ML estimates for known or invented materials (not calculations):

## MgS0.4375Se0.4375Te0.125/In0.6875Ga0.3125As on InP(001)
ML-HSE06+SOC results
remark: this method failed a lab check
electron barrier from the first layer into the second: -1.20 eV

## interface of InxGa1−xAs (x = 0.5625) with InxAl1−xAs (x = 0.25) on InAs(001)
ML-HSE06+SOC results
remark: this method failed a lab check
electron barrier from the first layer into the second: 0.87 eV